Please note that all values here are machine-learned estimates of the indicated method's results, not actual calculations or measurements. Some random noise has been added.

For Nb(110) on anti-CdI2-type Ta2C(0001) with F at a coverage of 1/3 ML trapped beneath the film (remark: this method has passed no lab check, and failed one on pairs that react), we find the ML-estimated r2SCAN+rVV10 relaxed interfacial work of separation to be about 3.58 J/m².
In the case of the interface between Mg(0001) and β-YF3-type YF3(010) containing 5.4 atoms/nm² of N (remark: this method failed a lab check: a work of adhesion's change between two substrates), the relaxed work of separation (cost per unit area of detaching the film, with the impurity on the more favourable face) from ML-estimated r2SCAN+rVV10 is about 0.7 J/m2.
The short answer is that the ML-estimated r2SCAN+rVV10 relaxed adhesion energy (work per area to split the interface, minimized over which surface keeps the impurity) for Bi(0001) deposited over 6.5 P atoms per square nanometre on fluorite-type NiSi2(110) (remark: this method has passed no lab check, and failed one on pairs that react) is 0.54 J/m2.
Within the ML-estimated r2SCAN approximation, the interfacial work of separation for Au(001)/HfO2(111) (baddeleyite structure) with 8.2e14 C atoms per square centimetre between film and substrate (remark: not checked against measurements) takes the value 0.5 J/m².
Here the film-substrate work of separation (including relaxation, with the impurity remaining on the surface where it is more stable) for the Pd(001)/rutile-type SnO2(110) stack with 3/4 ML of Ti between the layers (remark: this method failed a lab check: a work of adhesion's change between two substrates) is given by ML-estimated r2SCAN+rVV10 as about 3.1 J/m².
Based on ML-estimated r2SCAN, the film-substrate work of separation (including relaxation, with the impurity remaining on the surface where it is more stable) for an interface holding H at a coverage of 3/4 ML between Ta(110) and AlF3(10-10) (rhombohedral trifluoride structure) (remark: not checked against measurements) is estimated at about 0.4 J/m2.
The ML-estimated r2SCAN+rVV10 prediction for the relaxed work of separation (cost per unit area of detaching the film, with the impurity on the more favourable face) of Co(0001) in contact with In2O3(01-12) (corundum structure) across an interface containing F at a dose of 1.2e15 cm^-2 (remark: this method failed a lab check: a work of adhesion's change between two substrates) is 0.51 J/m2.
At the ML-estimated r2SCAN+rVV10 level, the interfacial work of separation (both surfaces relaxed, impurity retained by the one that binds it more strongly) for an overlayer of Pd(001) on Li3PO4(010) (lithiophosphate structure) with 3.4e14 B atoms per square centimetre at the buried interface (remark: this method failed a lab check: a work of adhesion's change between two substrates) is about 0.76 J/m².
With ML-estimated r2SCAN+rVV10, the film-substrate work of separation (including relaxation, with the impurity remaining on the surface where it is more stable) for the interface between Bi(0001) and Mo-ended cubic perovskite-type SrMoO3(001) containing Zr impurities at 5.5e14 cm⁻² (remark: this method has passed no lab check, and failed one on pairs that react) is about 2.6 J/m².
At the ML-estimated r2SCAN level, the relaxed work of separation (cost per unit area of detaching the film, with the impurity on the more favourable face) for the Ag(111)-on-Ca-ended CaTiO3(010) (orthorhombic perovskite structure) interface carrying 0.53 ML of S (remark: not checked against measurements) is 0.61 J/m².
When the Ag(111)/sinoite-type Si2N2O(010) boundary decorated with an amount of H equivalent to 0.92 ML (remark: this method failed its lab check) is treated with ML-estimated r2SCAN+rVV10, the work of separation is about 0.5 J/m².
With the ML-estimated r2SCAN+rVV10 functional, the film-substrate work of separation (including relaxation, with the impurity remaining on the surface where it is more stable) for Cu(111) on rutile-type IrO2(101) with C at 0.22 monolayer coverage between them (remark: this method has passed no lab check, and failed one on pairs that react) works out to 1.7 J/m2.
Estimated relaxed separation energy per unit area for Cr(110) on YSi(111) (CrB structure) with Cl at an areal density of 9.0 nm^-2 where the two meet (remark: not checked against measurements) (ML-estimated r2SCAN): 0.4 J/m2.
According to ML-estimated r2SCAN, the impurity-modified work of separation for the Ag(111)/Fe2P-type Pd2Si(10-11) stack with 2.3 atoms/nm² of Cr between the layers (remark: not checked against measurements) equals 2.0 J/m2.
In ML-estimated r2SCAN, the relaxed work of separation (cost per unit area of detaching the film, with the impurity on the more favourable face) associated with Ir(111) bonded to rhenium diboride-type ReB2(10-10) with 1.3e15 atoms/cm² of Cl in between (remark: not checked against measurements) is about 0.6 J/m2.
For the Mg(0001)/V-ended A15-type V3Si(001) interface with O at an areal density of 2.8 nm^-2 (remark: this method has passed no lab check, and failed one on pairs that react), the relaxed work of separation (impurity left on the energetically preferred surface) at the ML-estimated r2SCAN+rVV10 level of theory is about 1.5 J/m2.
